W5Si3 on Si(111), with segregated Hf by ML-r²SCAN -> areal energy density of the interface 0.93 J/m^2
Hf₂Si on AlGaSb₂(001) by ML-r²SCAN -> areal energy density of the interface 0.89 J/m^2